Output of a DFT surrogate for real and hypothetical materials (not calculations)

formula; space group; theory; compressional wave velocity [km s⁻¹]
Na10H8ClN3O2; P-1; ML-r2SCAN+rVV10; 4.9
Sn2In3IrPd3; #189; ML-r²SCAN; 4.0
PtNi12Sb3; #123; ML-r²SCAN; 5.3
WAs2O7; #198; ML-r²SCAN; 4.2